Values estimated by a neural network for known or invented materials.

With ML-r2SCAN, we obtain for Na2B2S7 (C2/c) a vibrational contribution to the free energy at 100 K of 54.1 meV atom⁻¹.